Machine-learning estimates, not calculations

Within ML-r2SCAN+rVV10, BeAl2O4(101) with a Re(0001) overlayer (remark: this method failed a lab check: a work of adhesion's change between two substrates) is found to have a W_sep of 1.68 J/m^2.

IrO2(101)/VIr3(111) was studied in ML-r2SCAN+rVV10, where its W_sep equals 3.81 J/m^2.

Within ML-r2SCAN+rVV10, LaPt2(110)/ZrIr3(100) is found to have a W_sep of 3.68 J/m^2.

Within ML-r2SCAN+rVV10, Fm-3m Ag(110) on P21/m TiS3(001) (remark: this method failed a lab check: work of separation) is found to have a W_sep of 0.87 J/m^2.

TiC(100)/Ca3PN(100) was studied in ML-r2SCAN+rVV10 (remark: this method failed a lab check: work of separation), where its W_sep equals 1.37 J/m^2.

Within ML-r2SCAN+rVV10, Zr(10-10)/CoSn2(101) is found to have a W_sep of 2.92 J/m^2.

Ti2GaN(0001)/ZnCl2(110) was studied in ML-r2SCAN+rVV10 (remark: this method failed a lab check: work of separation), where its W_sep equals 2.03 J/m^2.

NaHF2(11-20)/CsBr(110) was studied in ML-r2SCAN+rVV10, where its W_sep equals 0.39 J/m^2.